Approximate values from a learned model for materials that may not exist (not simulated directly).

Calculations on the V_Sb (q = 0) defect in Ba3SbO [Pm-3m, #221] (antimony chemical potential at its upper limit) with ML-DFT (r2SCAN) yield a defect formation enthalpy ΔHf of 4.33 eV. Calculations on a neutral Te vacancy in K6LaIn2GaTe8 [Pccm] (Te-rich) with ML-r2SCAN+rVV10 yield a defect formation enthalpy ΔHf of 2.22 eV. With ML-DFT (r2SCAN), we obtain for the V_Ir (q = 0) defect in Sc3Ir2 [I4/mcm, #140] (iridium chemical potential at its upper limit) a defect formation enthalpy ΔHf of 2.51 eV. With ML-DFT (r2SCAN), we obtain for the V_Os (q = 0) defect in Os3Ge7 [Im-3m, #229] (osmium chemical potential at its upper limit) a defect formation enthalpy ΔHf of 1.64 eV.